Estimated by a model fitted to DFT

Crystal  Method  Remark  Work of separation [J/m²]
ruthenium(0001)/antimony trioxide (100) stack  surrogate r²SCAN+rVV10  this method failed a lab check: a work of adhesion's change between two substrates  0.84
film of BiCuS2(001) [Pnma] on Cu2CdSiTe4(001) [I-42m]  surrogate r²SCAN+rVV10  -  0.45
platinum(001)/polar orthorhombic hafnia-structured zirconia(210) stack  surrogate r²SCAN+rVV10  this method failed a lab check: a work of adhesion's change between two substrates  1.73
film of V6C5(0001) [P3112] on FeNi(101) [P4/mmm]  surrogate r²SCAN+rVV10  -  5.03